Within ML-r2SCAN, NaLi2Mg2F7 [No. 139] is found to have an effective electron mass in the c direction of 0.66 m_0.